Estimates for ideal, clean interfaces

estimated r²SCAN+rVV10 predicts that Zr3AlN(021) covered by NbTe2(20-1) has a W_sep of 1.77 J/m².
estimated r²SCAN+rVV10 gives BaF2(111) covered by TaMoN(001) (remark: this method failed a lab check: work of separation) a W_sep of 0.87 J/m².